Estimates for ideal, clean interfaces

ML-estimated r2SCAN+rVV10 gives a film of CuAu3 (110) (Pm-3m) on WB (001) (I41/amd) a work of separation (WoS) of 2.8 J/m².
ML-estimated r2SCAN+rVV10 gives RuAl(110) on Mo-ended SrMoO3(001) (cubic perovskite structure) (remark: this method has passed no lab check, and failed one on pairs that react) an interfacial cleavage energy of 2.6 J/m².
ML-estimated r2SCAN+rVV10 gives a film of BaMoO3 (100) (Pm-3m) on NdOCl (001) (P4/nmm) (remark: this method failed a lab check: work of separation) a work of separation (WoS) of 0.9 J/m².
ML-estimated r2SCAN+rVV10 predicts that a film of Fe2O3 (01-12) (R-3c) on Ar (110) (Fm-3m) has a work of separation (WoS) of 0.2 J/m².
ML-estimated r2SCAN+rVV10 predicts that a film of TiGa3 (112) (I4/mmm) on ScS (100) (Fm-3m) has a work of separation (WoS) of 1.7 J/m².
ML-estimated r2SCAN+rVV10 predicts that a film of AuSn4 (001) (Ccce) on HfH2 (101) (I4/mmm) has a work of separation (WoS) of 1.4 J/m².
ML-estimated r2SCAN+rVV10 gives Fm-3m Au(111) on Cmc21 Ge2ON2(100) (remark: this method failed a lab check: work of separation) a work of separation (WoS) of 1.8 J/m².
ML-estimated r2SCAN+rVV10 gives P63/mmc Be(10-11) on P63/mcm Hf5Si3(0001) a work of separation (WoS) of 3.2 J/m².
ML-estimated r2SCAN+rVV10 gives a film of TiIr3 (111) (Pm-3m) on Li2Te (111) (Fm-3m) (remark: this method failed a lab check: work of separation) a work of separation (WoS) of 1.2 J/m².
ML-estimated r2SCAN+rVV10 gives a film of PtGe2 (010) (Pnnm) on W2C (111) (Pbcn) a work of separation (WoS) of 3.2 J/m².
ML-estimated r2SCAN+rVV10 gives a film of Co2MnGe (111) (Fm-3m) on Au (100) (Fm-3m) a work of separation (WoS) of 3.2 J/m².
ML-estimated r2SCAN+rVV10 predicts that Fm-3m NbC(100) on P63/mmc Tb(0001) has a work of separation (WoS) of 2.9 J/m².
ML-estimated r2SCAN+rVV10 predicts that a film of LaTe (100) (Fm-3m) on HfSi (001) (Pnma) has a work of separation (WoS) of 1.3 J/m².
ML-estimated r2SCAN+rVV10 predicts that a film of ZnSnP2 (110) (I-42d) on AlGaAs2 (100) (P-4m2) [zincblende (110)] has a work of separation (WoS) of 2 J/m².
ML-estimated r2SCAN+rVV10 predicts that a film of Ni3Sn4 (001) (C2/m) on KAuO2 (010) (Pmmm) (remark: this method failed a lab check: work of separation) has a work of separation (WoS) of 0.4 J/m².
ML-estimated r2SCAN+rVV10 gives Pm-3m ScPd3(110) on P4/mbm V3B2(201) a work of separation (WoS) of 4.1 J/m².
ML-estimated r2SCAN+rVV10 predicts that a film of OsAl2 (101) (I4/mmm) on SiO2 (100) (I-42d) has a work of separation (WoS) of 2.2 J/m².
ML-estimated r2SCAN+rVV10 gives Fm-3m ZrB12(111) on F-43m AlSb(111)B (remark: this method failed a lab check: work of separation) a work of separation (WoS) of 1.8 J/m².
ML-estimated r2SCAN+rVV10 gives a film of Sr2PdO3 (001) (Immm) on HoN (100) (Fm-3m) a work of separation (WoS) of 1.3 J/m².
ML-estimated r2SCAN+rVV10 predicts that a film of Cs2TeCl6 (110) (Fm-3m) on ZnTe (110) (F-43m) has a work of separation (WoS) of 0.2 J/m².
ML-estimated r2SCAN+rVV10 predicts that a film of Cu (100) (Fm-3m) on ZrRh3 (110) (Pm-3m) has a work of separation (WoS) of 3.5 J/m².
ML-estimated r2SCAN+rVV10 gives a film of InS (100) (Pnnm) on FeS2 (100) (Pa-3) a work of separation (WoS) of 0.6 J/m².
ML-estimated r2SCAN+rVV10 gives a film of Sn (110) (I41/amd) on PtSn (10-10) (P63/mmc) a work of separation (WoS) of 1.4 J/m².
ML-estimated r2SCAN+rVV10 gives a film of PtS (101) (P42/mmc) on RbAlF4 (001) (P4/mbm) a work of separation (WoS) of 0.1 J/m².